# Machine-learning estimates for real and hypothetical materials

Task: estimate the ML-r²SCAN result for neutral V(Ti) in Mg3 N1 Ti3 (space group Fd-3m) (Ti-rich chemical potentials).
Answer: unrelaxed formation energy 2.83 eV

Q: What does ML-r²SCAN give for neutral V(Zn) in Cu2 Mn1 Zn1 (space group Fm-3m) (Zn-rich chemical potentials)?
A: The unrelaxed formation energy is 1.66 eV.

Task: estimate the ML-r²SCAN result for a neutral S vacancy in Sb2MnS4 (space group C2/m) (S-rich).
Answer: unrelaxed formation energy 2.29 eV

Q: What does ML-r2SCAN+rVV10 give for neutral V(Te) in Ag1 Mg2 Te4 Y1 (space group I-42m) (Te-rich chemical potentials)?
A: The unrelaxed formation energy is 4.27 eV.

Task: estimate the ML-r²SCAN result for neutral Vac(Ni) in kagome-staircase Ni3V2O8 (Ni-rich chemical potentials).
Answer: unrelaxed formation energy 4.99 eV

Q: What does ML-r²SCAN give for neutral V(Al) in Al2 Rh1 (space group P4/mmm) (Al-rich chemical potentials)?
A: The unrelaxed formation energy is 1.89 eV.

Task: estimate the ML-r²SCAN result for neutral V(In) in In1 Sr1 (space group Pm-3m) (In-rich chemical potentials).
Answer: unrelaxed formation energy 1.03 eV

Task: estimate the ML-r²SCAN result for neutral V(Fe) in Fe4 Mg2 Mn2 Ta1 (space group P63/mmc) (Fe-rich chemical potentials).
Answer: unrelaxed formation energy 1.48 eV

Q: What does ML-r²SCAN give for a neutral O vacancy in Ba3MgO4 (space group P4/nmm) (O-rich)?
A: The unrelaxed formation energy is 6.3 eV.

Q: What does ML-r²SCAN give for neutral V(Pd) in In1 Pd1 Sc1 (space group Pnma) (Pd-rich chemical potentials)?
A: The unrelaxed formation energy is 2.21 eV.

Q: What does ML-r²SCAN give for neutral V(S) in Hf8 N2 S1 (space group C2/m) (S-rich chemical potentials)?
A: The unrelaxed formation energy is 4.39 eV.

Q: What does ML-r²SCAN give for neutral V(Ir) in Ca4 Ir1 O6 (space group R-3c) (Ir-rich chemical potentials)?
A: The unrelaxed formation energy is 6.3 eV.

Q: What does ML-r²SCAN give for neutral V(Rb) in Rb1 S1 (space group Fm-3m) (Rb-rich chemical potentials)?
A: The unrelaxed formation energy is 3.45 eV.

Task: estimate the ML-r²SCAN result for neutral V(F) in Ba1 F2 (space group Pnma) (F-rich chemical potentials).
Answer: unrelaxed formation energy 6.3 eV

Task: estimate the ML-r²SCAN result for neutral V(Ni) in Ir1 Ni7 P8 (space group P-1) (Ni-rich chemical potentials).
Answer: unrelaxed formation energy 1.68 eV

Q: What does ML-r2SCAN+rVV10 give for a neutral As vacancy in BaAuAs (space group P213) (As-rich)?
A: The unrelaxed formation energy is 2.61 eV.